Machine-learning estimates, not calculations

ordered crystalline InGaZnO4, interstitial tungsten diffusion, 2+ charge state / ML-DFT (r2SCAN) / migration barrier: 1.14 eV
o-HfO2 [#29], pair made of a silicon substitutional on hafnium and an oxygen-on-hafnium antisite defect / estimated hybrid DFT (HSE06) (remark: shallow levels aren't counted) / E_CBM - E(4−/5−): 0.79 eV
β-Ga2O3 [C2/m], La on Ga's site next to interstitial Li / estimated hybrid DFT (HSE06) / complex binding energy (energy cost of separating the pair) for La_Ga^0 + Li_i^+ → (La_Ga-Li_i)^+: 0.14 eV
2H-WS2, pair made of a titanium substitutional on tungsten and a lanthanum substitutional on tungsten / ML-predicted hybrid DFT (HSE06) (remark: shallow levels aren't counted) / E(+/0) - E_VBM: 0.04 eV
monoclinic ZrO2 [#14], pair made of a vanadium interstitial and a copper interstitial / estimated hybrid DFT (HSE06) (remark: shallow levels aren't counted) / E_CBM - E(−/2−): 0.25 eV
zinc-blende SiGe [F-43m], Au on Ge's site next to C on Si's site, an ordered alloy / ML-estimated hybrid DFT (HSE06) / complex binding energy (energy cost of separating the pair) for Au_Ge^- + C_Si^0 → (Au_Ge-C_Si)^-: 0.39 eV
bixbyite In2O3, pair made of a chromium interstitial and a barium substitutional on indium / estimated hybrid DFT (HSE06) / complex binding energy (energy cost of separating the pair) for neutral pair from neutral constituents: 2.45 eV
w-AlN, pair made of a zirconium substitutional on aluminum and a tin substitutional on aluminum / ML-predicted hybrid DFT (HSE06) (remark: shallow levels aren't counted) / E(0/−) - E_VBM: 4.63 eV
4H-SiC [#186], pair made of a manganese interstitial and a silicon-on-carbon antisite defect / estimated hybrid DFT (HSE06) (remark: shallow levels aren't counted) / E(+/0) - E_VBM: 2.47 eV
zinc-blende CdTe, interstitial manganese diffusion, 1+ charge state / surrogate DFT (r2SCAN) / migration barrier: 0.51 eV
cuprite (Cu2O), pair made of a chromium interstitial and an yttrium substitutional on copper / ML-predicted hybrid DFT (HSE06) / complex binding energy (energy cost of separating the pair) for Y_Cu^0 + Cr_i^0 → (Y_Cu-Cr_i)^0: 0.47 eV
SrTiO3 [I4/mcm], P migration by the vacancy mechanism, tetragonal, on O's site, paired with a vacancy of O, charge +1 / ML-hybrid DFT (HSE06) / migration barrier: 1.75 eV